# Machine-learning estimates for materials that may not exist (not simulated directly)

Calculations on L12 NbRh3(100) with a tetragonal NaMgAs(101) overlayer with ML-r2SCAN+rVV10 (remark: this method failed a lab check) yield a W_sep of 2.09 J/m^2.
Calculations on BaTiO3/LaxY1−xScO3 (x = 0.5), coherently strained to (001)-oriented YScO3 with an ML model of a dielectric-dependent hybrid+SOC (remark: this method failed a lab check) yield a conduction-band edge of La0.5Y0.5ScO3 above that of BaTiO3 of 2.88 eV.
Calculations on amorphous Fe0.47B0.27Mo0.13Al0.13 alloy with ML-r2SCAN (remark: a learned potential made the glass) yield a per-atom formation energy of -0.03 eV per atom.
Calculations on NiRuCl6 (space group R-3) with ML-r2SCAN+U+rVV10 yield a shear modulus μ of 17.8 GPa.